Estimates from a network trained on simulations for possibly hypothetical materials (not first-principles results):

crystal; theory; remark; conduction-band edge of the insulator above that of the semiconductor [eV]
amorphous Si0.7P0.3O2.15 on monolayer MoS2; ML-r²SCAN with hybrid band edges; "a learned potential made the glass; this method failed a lab check"; 3.02
amorphous Y0.9Hf0.1O1.55 deposited on InP; ML-r²SCAN with hybrid band edges; "a learned potential made the glass; this method failed a lab check"; 2.38
amorphous Si0.8B0.2O1.9 on Si; ML-r²SCAN with hybrid band edges; "a learned potential made the glass; this method failed a lab check"; 3.32
amorphous B0.6P0.4O1.9 deposited on GaN; ML-r²SCAN with hybrid band edges; "a learned potential made the glass; this method failed a lab check"; 4.82
amorphous Sm0.9Al0.1O1.09N0.27 on GaN; ML-r²SCAN with hybrid band edges; "a learned potential made the glass; this method failed a lab check; 4f levels left out"; 1.02
amorphous Y0.8Al0.2O1.5 on monolayer WS2; ML-r²SCAN with hybrid band edges; "a learned potential made the glass; this method failed a lab check"; 3.11
amorphous Al0.7Sn0.3ON0.43 deposited on GaN; ML-r²SCAN with hybrid band edges; "a learned potential made the glass; this method failed a lab check"; 0.15
amorphous Zr0.6Nd0.4O1.71Br0.19 deposited on GaN; ML-r²SCAN with hybrid band edges; "a learned potential made the glass; this method failed a lab check; 4f levels left out"; 1.50